Within ML-DFT-r2SCAN, RbInH3 [P-62m] is found to have an ε∞ (r2SCAN) of 3.3. Within ML-r2SCAN+U and HSE06, AgMnF4·H2O [Pnma] is found to have an electronic contribution to the dielectric constant of 2.7. Be3NiON2 [P4/mmm] was studied in ML-DFT-HSE06, where its electronic contribution to the dielectric constant equals 5.2. Within ML-r2SCAN+U, MgMnZr2O5N [P31m] is found to have an electronic contribution to the dielectric constant of 5.2. Within ML-r2SCAN and r2SCAN+rVV10, Rb2AgNbSe4 [Fddd] is found to have an electronic contribution to the dielectric constant of 4.6. Within ML-r2SCAN and r2SCAN+rVV10, MgPNS2 [P4_1] is found to have an electronic contribution to the dielectric constant of 4.1. LiSiB2AuO6 [I4_1/a] was studied in ML-DFT-r2SCAN, where its ε∞ (r2SCAN) equals 3.0. Within ML-r2SCANh, Dy12Ge5O28 [P1] is found to have an electronic contribution to the dielectric constant of 3.6. MgSi2B12 [Cmc21] was studied in ML-DFT-HSE06, where its electronic contribution to the dielectric constant equals 8. Gd2Lu3H15C15O30 [R3m] was studied in ML-DFT-HSE06, where its electronic contribution to the dielectric constant equals 2.6. tricalcium diarsenide [Ia-3] was studied in ML-DFT-r2SCAN, where its electronic contribution to the dielectric constant equals 5.8. Within ML-r2SCAN and r2SCAN+rVV10, K2Li2Zn3S5 [I-4] is found to have an electronic contribution to the dielectric constant of 4.3. Si3P8Pt4 [Fm-3m] was studied in ML-DFT-r2SCAN, where its electronic contribution to the dielectric constant equals 20. K4Be15Zn3O20 [P4_2/nmc] was studied in ML-DFT-HSE06, where its electronic contribution to the dielectric constant equals 2.8. Within ML-DFT-HSE06, NiBiO3 [R3] is found to have an electronic contribution to the dielectric constant of 6.4. Within ML-DFT-HSE06, InGa(BO3)2 [Pm] is found to have an electronic contribution to the dielectric constant of 3.2. CaLaAlSeO6 [Pc] was studied in ML-r2SCAN+U and HSE06, where its electronic contribution to the dielectric constant equals 4.2. Cd4Fe6Te13 [I-43m] was studied in ML-r2SCAN and r2SCAN+rVV10, where its electronic contribution to the dielectric constant equals 11. Within ML-DFT-r2SCAN, calcium thiosilicate [I-4] is found to have an electronic contribution to the dielectric constant of 4.7. PbTa(PO4)3 [R3c] was studied in ML-DFT-r2SCAN, where its electronic contribution to the dielectric constant equals 3.2. NaBiO2 [C2/c] was studied in ML-DFT-r2SCAN, where its ε∞ (r2SCAN) equals 4.8. Pr2CdS4 [C2/m] was studied in ML-DFT-r2SCAN, where its electronic contribution to the dielectric constant equals 6.2. Within ML-DFT-r2SCAN, Rb2ZnS2 [P3m1] is found to have an electronic contribution to the dielectric constant of 3.6. YGe3N5 [Pna2_1] was studied in ML-DFT-r2SCAN, where its ε∞ (r2SCAN) equals 5.5.